A fitted model's guesses for possibly hypothetical materials (not simulated directly)

We ran ML-r²SCAN+rVV10 on the (110) face of Cu1 Nb1 O3 in No. 12 and found that its ionization energy is 5.95 eV.
When the (031) face of Cd1 Sc1 Se4 Y1 in No. 74 is calculated with ML-r²SCAN+rVV10, the ionization energy is 5.50 eV.
When the (001) surface of Ac2LaTa2S2N5 in Cmm2 is calculated with ML-r2SCAN meta-GGA, the ionization energy is 4.44 eV.
When the (10-12) face of As2 Co1 O6 in No. 162 is calculated with ML-r²SCAN+U, the ionization energy is 6.99 eV.
When the (001) face of K2 S1 Se3 Zn1 Zr1 in No. 6 is calculated with ML-r²SCAN+rVV10, the ionization energy is 3.31 eV.
We ran ML-r2SCAN meta-GGA on the (100) face of La2O2(SO4) (lanthanum oxysulfate) in No. 14 and found that its ionization energy is 6.18 eV.
We ran ML-r²SCAN+rVV10 on the (01-11) surface of CuSbTeSe in P3m1 and found that its ionization energy is 4.74 eV.
We ran ML-r²SCAN+rVV10 on the (001) face of Cl4 Rb1 Sc1 in No. 59 and found that its ionization energy is 7.08 eV.
We ran ML-r²SCAN+rVV10 on the (001) face of In2 Te8 Zn5 in No. 5 and found that its ionization energy is 5.31 eV.
We ran ML-r²SCAN+rVV10 on the (0001) face of Be1 K1 P1 in No. 194 and found that its ionization energy is 1.21 eV.
When the (111) surface of CuIn2VF6 in Fm-3m is calculated with ML-r2SCAN meta-GGA, the ionization energy is 3.88 eV.
We ran ML-r2SCAN meta-GGA on the (110) surface of GaSb in F-43m and found that its ionization energy is 4.68 eV.